Learned estimates of DFT results (not simulated directly)

[ML-r2SCAN] HfN₅OTaTh₂ (space group Pc, monoclinic): low-frequency dielectric constant = 64